Estimates, from a fitted model

Columns: ML-estimated atomic volume Ω [Å^3]; ML-estimated Young's modulus [gigapascals]; ML-estimated Debye temperature [K]
K3NW12O40, 14.1, 120, 332
Co2AsBrN4, 14.1, 100, 357
Cr$_3$CuH$_2$O$_9$, 11.2, 73, 396
C$_6$Cl$_6$FeMnNa$_2$O$_2$, 22, 20, 220
CaCoP$_2$S$_7$, 21, 45, 271
BiHI$_3$NaO$_{10}$, 14.9, 48, 231
BaNa$_2$O$_2$ [C2/c, #15], 17.2, 80, 364
Ag$_3$K$_7$Na$_2$O$_{18}$Se$_6$, 16.7, 41, 261
Ca2Sr2As2O, 25, 90, 314
CuI$_3$O$_7$, 15.4, 55, 234
Cl$_9$Nd$_7$O$_6$, 19.7, 90, 296
AgInPr, 25, 79, 211
CdCu$_2$Pb, 17.6, 63, 174
Co0.88Zn0.12Fe2O4, 10.5, 170, 528
B$_4$ClH$_2$LaO$_8$, 11.0, 90, 467
NdO$_8$V$_4$Zn, 11.0, 180, 500
Cl$_4$Cs$_2$F$_{30}$H$_2$W, 15.3, 14, 168
Ag$_3$As$_2$Co$_4$F$_9$O$_8$, 12.8, 66, 294
AgBH8C4OF4, 10.4, 12, 218
CaGe$_2$K$_2$O$_6$, 15.5, 80, 395
As$_5$Ga$_3$Sr$_3$, 26, 74, 265
HfN$_6$Ti$_4$, 10.0, 400, 686
CeGeZr, 25, 100, 254
Co$_{8.63}$Fe$_{0.37}$S$_8$ [Fm$\bar{3}$m, #225], 14.2, 160, 429
Cl$_{12}$Hg$_7$I$_2$S$_4$Si$_2$, 28, 20, 128
CsI$_{0.75}$Br$_{0.25}$ [Pm$\bar{3}$m, #221], 46, 18, 130
Cl$_7$FeS, 26, 15, 167
Ag$_2$F$_5$H$_8$Sn, 11.2, 18, 194
BiBrCdTe$_2$, 32, 35, 147
Ge$_4$K$_2$Mn, 26, 43, 228
PrSi$_{0.04}$B$_{1.96}$Ir$_3$, 13.6, 300, 393
Cs$_2$I$_2$O$_{14}$TeW$_2$, 16.5, 63, 236